Estimated by a model fitted to DFT

At the ML-estimated r²SCAN+rVV10 level, I4/mmm TiAl3(101) on F-43m ScAuSn(110) (remark: this method failed a lab check: work of separation) shows a work of separation of 2.71 J/m².
According to ML-estimated r²SCAN+rVV10, a Zr(0001) (P6_3/mmc)/Mo3Si(110) (Pm-3n) junction has a work of separation of 4.36 J/m².
According to ML-estimated r²SCAN+rVV10, a CoSi(111) (P2_13)/CrB4(001) (Pnnm) junction has a work of separation of 4.03 J/m².
According to ML-estimated r²SCAN+rVV10, Amm2 KNbO3(100) on R-3m NaHoS2(10-14) has a work of separation of 0.48 J/m².
At the ML-estimated r²SCAN+rVV10 level, P6/mmm NbB2(11-20) on P63/mmc NiSb(0001) shows a work of separation of 3.8 J/m².
According to ML-estimated r²SCAN+rVV10, an Au(001) coating on Zr-terminated SrZrO3(101) (remark: this method failed a lab check: a work of adhesion's change between two substrates) has a work of separation of 1.12 J/m².
According to ML-estimated r²SCAN+rVV10, a Be(10-10) (P6_3/mmc)/IrO2(101) (P4_2/mnm) junction has a work of separation of 4.31 J/m².
According to ML-estimated r²SCAN+rVV10, a LaSF(001) (P4/nmm)/NaLuS2(10-14) (R-3m) junction has a work of separation of 1.06 J/m².
At the ML-estimated r²SCAN+rVV10 level, a MgSiN2(010) (Pna2_1)/SrCO3(101) (Pnma) junction shows a work of separation of 1.15 J/m².
According to ML-estimated r²SCAN+rVV10, a Tm(0001) (P6_3/mmc)/Ti2Se(010) (Pnnm) junction has a work of separation of 3.1 J/m².
At the ML-estimated r²SCAN+rVV10 level, a CuCl(100) (F-43m)/ZnAl2Se4(001) (I-4) junction shows a work of separation of 1.22 J/m².
According to ML-estimated r²SCAN+rVV10, a MnGa(001) (P4/mmm)/CaGe2O5(010) (P-1) junction (remark: this method failed a lab check: work of separation) has a work of separation of 1.82 J/m².